Machine-learning estimates, not calculations

| Crystal | Method | Remark | Work of separation [J/m²] |
|---|---|---|---|
| P$\bar{6}$2m TaN(10$\bar{1}$1) covered by Pm$\bar{3}$n Nb$_{3}$Ge(100) | ML-predicted r²SCAN+rVV10 | - | 3.87 |
| P$\bar{4}$m2 InGaAs$_{2}$(100) [zincblende (110)] covered by Imma Zn$_{2}$SnO$_{4}$(001) [spinel (100)] | ML-predicted r²SCAN+rVV10 | - | 1.25 |
| Pm-3m SrHg(110) on Pm-3m FeCo(110) | ML-predicted r²SCAN+rVV10 | - | 2.35 |
| Im$\bar{3}$m W(110) covered by P4/mbm V$_{3}$B$_{2}$(110) | ML-predicted r²SCAN+rVV10 | - | 5.67 |
| P-3m1 Ba5Nb4O15(0001) on Fm-3m Na2Te(111) | ML-predicted r²SCAN+rVV10 | - | 0.68 |
| Pna2$_{1}$ CdP$_{2}$(110) covered by Fd$\bar{3}$m YPt$_{2}$(110) | ML-predicted r²SCAN+rVV10 | this method failed a lab check: work of separation | 1.8 |
| Pbcn Mo$_{2}$C(101) covered by Pnnm Zr$_{2}$Se(010) | ML-predicted r²SCAN+rVV10 | - | 3.84 |
| R$\bar{3}$c Al$_{2}$O$_{3}$(0001) covered by P2$_{1}$2$_{1}$2$_{1}$ ZnO$_{2}$H$_{2}$(010) | ML-predicted r²SCAN+rVV10 | - | 2.09 |